Predictions of a model fitted to DFT for real and hypothetical materials.

1. ZnAl2SiN4 (10-1) [Pm, no. 6]: ML-r2SCAN ionization potential 5.29 eV
2. NaGaW2O8 [P2/c, no. 13]: ML-r2SCAN+U and HSE06 static permittivity 13.5
3. crystalline Ti3WN4 electrode on a-HfO2: ML-r2SCAN (remark: a learned potential made the glass; this method failed a lab check) effective work function 3.70 eV
4. amorphous As84Sc16 oxynitride with 27% N: an ML model of a learned potential density 4.05 g/cm³